Estimates from a network trained on simulations (not simulated directly).

ML-r2SCAN+rVV10 gives a (110) slab of Sr3PAs2 [I4/mmm] a work function φ of 3.23 eV.